{"formula": "tetragonal La10In5Co8", "sg": "#140", "xc": "ML-r²SCAN, quasi-harmonic to first order", "mean linear thermal expansion coefficient at 300 K from r2SCAN [ppm/K]": 13.1}
{"formula": "tetragonal La4Ga2Si3BiC2", "sg": "#99", "xc": "ML-r²SCAN, quasi-harmonic to first order", "mean linear thermal expansion coefficient at 300 K from r2SCAN [ppm/K]": 10.8}
{"formula": "rhombohedral Cs2GeMo5O18", "sg": "#161", "xc": "ML-r²SCAN, quasi-harmonic to first order", "mean linear thermal expansion coefficient at 300 K from r2SCAN [ppm/K]": 13.8}
{"formula": "cubic La3TlC", "sg": "#221", "xc": "ML-r²SCAN, quasi-harmonic to first order", "mean linear thermal expansion coefficient at 300 K from r2SCAN [ppm/K]": 8.9}
{"formula": "trigonal Sc3Ti9Sn3N11", "sg": "#164", "xc": "ML-DFT-r2SCAN", "mean linear CTE at 300 K [ppm/K]": 8.9}
{"formula": "Tb4Nd4As7P", "sg": "I212121", "xc": "ML-DFT-r2SCAN", "mean linear CTE at 300 K [ppm/K]": 10.2}
{"formula": "Gd2YSb3O12", "sg": "I212121", "xc": "ML-r²SCAN, quasi-harmonic to first order", "mean linear thermal expansion coefficient at 300 K from r2SCAN [ppm/K]": 6.2}
{"formula": "orthorhombic SrB2C16", "sg": "#65", "xc": "ML-r²SCAN, quasi-harmonic to first order", "mean linear thermal expansion coefficient at 300 K from r2SCAN [ppm/K]": 2.7}
{"formula": "monoclinic lithium orthoantimonate", "sg": "#15", "xc": "ML-DFT-r2SCAN", "mean linear CTE at 300 K [ppm/K]": 19.4}
{"formula": "rhombohedral HfZr5Si4", "sg": "#148", "xc": "ML-DFT-r2SCAN", "mean linear CTE at 300 K [ppm/K]": 7.3}
{"formula": "hexagonal WAl3", "sg": "#194", "xc": "ML-DFT-r2SCAN", "mean linear CTE at 300 K [ppm/K]": 8.2}
{"formula": "tetragonal GdVZnO5", "sg": "#124", "xc": "ML-DFT-r2SCAN", "mean linear CTE at 300 K [ppm/K]": 7.3}